# Output of a DFT surrogate for real and hypothetical materials (not calculations)

ML-r2SCAN+rVV10 with HSE06 band edges run on cubic YSe (100)/cubic SiC2N4 (111) (remark: this method failed a lab check) finished: n-type barrier height = 1.8 eV
ML-r²SCAN run on orthorhombic ZnSe2SnO6 in Cmmm, temperature: 300 K finished: phonon thermal conductivity of the isotopically pure crystal = 2.2 W/m-K
ML-r²SCAN run on Ca4Mg3HgH16 in Cmc21 finished: mh = 1.1 mₑ
ML-r2SCAN+rVV10 with HSE06 band edges run on hexagonal Pd2Si (10-10)/cubic CaSe (100) (remark: this method failed a lab check) finished: n-type barrier height = 1.1 eV
ML-r²SCAN run on B–Bi–O glass (22.8 at.% B, 17.2 at.% Bi and 60 at.% O) (remark: a learned potential made the glass) finished: static dielectric constant = 15
ML-r²SCAN run on amorphous Sb53Sr38Ti9 oxide (remark: a learned potential made the glass) finished: predicted gap with tail states = 3.0 eV
ML-r2SCAN+rVV10 with HSE06 band edges run on Fm-3m MgO(100) on I-42d AgAlSe2(101) finished: barrier height for holes going from MgO to AgAlSe2 = -1.7 eV
ML-r2SCAN+rVV10 run on amorphous Hf61Al30Mg9 oxide (remark: a learned potential made the glass) finished: Young's modulus = 152 GPa
ML-r²SCAN run on orthorhombic BaB2O4 in Pmc2_1 finished: bulk elastic modulus = 87 GPa
ML-r²SCAN run on Rb7Tl7Bi2Te2Ir2 in P21 finished: predicted band gap Eg = 0.4 eV
ML-r2SCAN+rVV10 run on orthorhombic Ga3Si4 in Cmmm, (171) surface plane finished: electron work function = 4.5 eV
ML-HSE06 run on hexagonal W3SiN6 in P6_3/mmc finished: predicted band gap Eg = 0.0 eV